Sn₅GeTe₇ in C2/m
functional: ML-r2SCAN+rVV10
ħω_p: 2.8 eV

FrGaTe2 in I-42d, (100) surface, from the bulk band edges
functional: ML-HSE06
ionisation energy: 5.1 eV

iseite (Mn₂Mo₃O₈), (10-11)-oriented surface
functional: ML-r2SCAN+U+rVV10
ionisation energy: 5.1 eV

Na₂ZnCuF₆ in P2₁/c
functional: ML-r2SCAN+U, with HSE06's ε∞
ε(0): 7

SrHfO₃/LaAl₀.₇₅Sc₀.₂₅O₃, (001) orientation, at the in-plane lattice constant of LaAlO₃
functional: an ML model of a dielectric-dependent hybrid + SOC
remark: this method failed a lab check
conduction band offset Ec(second layer) − Ec(first layer): 0.1 eV

hexagonal PtSb(10-10) on top of hexagonal MoS₂(0001)
functional: ML-r2SCAN+rVV10 with HSE06 band edges
remark: this method failed a lab check
n-type SBH: 0.6 eV

Mg₂Ga₂SnPd₁₀ in Immm
functional: ML-r²SCAN
ΔEf: -0.6 eV per atom

GaAlO₃ in Pnma, Ga_Al
functional: ML-r2SCAN with HSE06 band edges
remark: further charges may be stable
(-/0) CTL above the VBM: 5.8 eV

MoIrAl₃(210) surface in Pnma
functional: ML-RPBE
O adsorption energy (RPBE): -1.3 eV

Lu₃SbSe₃ in I4₁32
functional: ML-r²SCAN
bulk modulus B: 52 GPa

Rb2NaSbSe4 in I-42m
functional: ML-HSE06
estimated Eg: 2.5 eV

Cu₃ZrO₅ in Pm-3m
functional: ML-r2SCAN+U
estimated Eg: 0.5 eV

Cs₂Ni₃S₄ in Fmmm
functional: ML-r²SCAN
remark: without LO-TO splitting
highest optical phonon frequency at Γ: 370 1/cm

VSbO₄ in Pna2₁, Cl_O
functional: an ML model of the study of a defect (r2SCAN, against HSE06's band edges)
remark: further charges may be stable
formation energy of the defect with the Fermi level at mid-gap, under growth conditions that favour it: 1.4 eV

TiMoS₄ in Immm
functional: ML-r2SCAN+rVV10, from the Fermi surface
mean plasma energy ħω_p: 1.6 eV

amorphous cobalt-molybdenum-boron (62 at.% Co, 14 at.% Mo and 24 at.% B)
functional: ML-r²SCAN
remark: a learned potential made the glass; the modulus is about 15% above a fully relaxed glass's
Young's modulus: 199 GPa